formula  symmetry  theory  result
Mg3Sn3Sb2I8Cl4  P2/c, no. 13  ML-r2SCAN  electronic permittivity by r2SCAN 5.41
Sr2CaO3  Cmc2_1, no. 36  ML-r2SCAN  electronic permittivity 3.24
Mg3Sc4Be18Zn5Ge2O36  Pmma  ML-HSE06  electronic permittivity 3.26
KScGeS4  P2_12_12_1, no. 19  ML-HSE06  electronic permittivity 4.63
NaLiIn2Te4  P6_3, no. 173  ML-r2SCAN and r2SCAN+rVV10  electronic permittivity 6.35
Na6BaI8  Fm-3m, no. 225  ML-r2SCAN and r2SCAN+rVV10  electronic permittivity 3.14
BaRhTeO6  P312, no. 149  ML-r2SCAN and HSE06  electronic permittivity 3.98
Tl3Sc(PO4)2  C2/m, no. 12  ML-r2SCAN  electronic permittivity by r2SCAN 4.05
KLiPbO3  Pm, no. 6  ML-r2SCAN  electronic permittivity by r2SCAN 3.96
RbBaSr2CuCs2O5Te2  I-4m2, no. 119  ML-r2SCAN  electronic permittivity by r2SCAN 4.39
Si3As2H6  I2_13, no. 199  ML-r2SCAN  electronic permittivity by r2SCAN 3.34
Ta3SBr7  Cm, no. 8  ML-r2SCAN and r2SCAN+rVV10  electronic permittivity 6.24